Values estimated by a neural network (not simulated directly).

Compound & Symmetry & Case & Method & Remark & Formation energy with Fermi level at valence band top (charge +1) [eV] \\
\hline
MgGe2O5 & Pnma & Mg vacancy, in the growth that favours it most & ML-r2SCAN with HSE06 band edges & further charges may be stable & 3.5 \\
AgMg2InSe4 & I-42m & F on Se's site, in the growth that favours it most & ML-r2SCAN+rVV10 with HSE06 band edges & further charges may be stable & 0.7 \\
ordered Mg$_{0.5}$Cd$_{0.5}$Te$_{0.5}$Se$_{0.5}$ & R3m & selenium-site nitrogen, growth conditions giving the lowest defect formation energy & ML-r2SCAN+rVV10 with HSE06 band edges & further charges may be stable & 3.2 \\
La$_{2}$AgPO$_{2}$ & P3m1 & missing phosphorus atom, growth conditions giving the lowest defect formation energy & ML-r2SCAN with HSE06 band edges & further charges may be stable & 0.6 \\
YBSe3O12 & Fdd2 & Hf on Y's site, in the growth that favours it most & ML-r2SCAN with HSE06 band edges & further charges may be stable & -1.8 \\
RbYSe$_{2}$ & R$\bar{3}$m & interstitial rubidium, growth conditions giving the lowest defect formation energy & ML-r2SCAN+rVV10 with HSE06 band edges & further charges may be stable & 0.1 \\
RbFeTe$_{2}$ & I$\bar{4}$m2 & iron-site germanium, growth conditions giving the lowest defect formation energy & ML-r2SCAN+rVV10 with HSE06 band edges & further charges may be stable & 0.1 \\
Mg$_{2}$HgSeS$_{2}$ & Cmc2$_{1}$ & missing magnesium atom, growth conditions giving the lowest defect formation energy & ML-r2SCAN with HSE06 band edges & further charges may be stable & 1.4 \\